Compound; Symmetry; System; Functional; Remark; Result
Ti3TcO8; C222; -; ML-HSE; -; electronic part of the relative permittivity (ε_el) 5.44
amorphous Hf53Cu24Nb23 oxide; -; -; ML-r2SCAN+rVV10; a learned potential made the glass; ρ 7.60 g/cm3
Cu₄Hf₇Ba₁₈O₃₄; Fm3̄m; (1 0 0) facet, from the bulk band edges; ML-r²SCAN; -; VBM depth below vacuum 2.59 eV
amorphous HfAlWON (25.2 at.% Hf, 7.4 at.% Al, 2.8 at.% W, 53.6 at.% O and 11 at.% N); -; -; ML-r²SCAN; a learned potential made the glass; dielectric constant κ (static) 18.4
Pd₉MnY₂; P4/mmm; -; ML-r²SCAN; -; bulk elastic modulus 143 GPa
AuMn₆P₇O₂₄; P2₁/m; -; ML-r2SCAN+U; -; predicted bandgap energy 1.89 eV
SmNaO₂; P2₁/c; at a temperature of 300 K; ML-r²SCAN; -; κ_L (isotopically pure) 3.6 W m⁻¹ K⁻¹
Mg₂TeO; P4̄m2; magnesium vacancy (V(Mg)) diffusion, ion charge: 2, path: the easiest; ML-HSE06 on a learned potential's paths; -; diffusion energy barrier 0.61 eV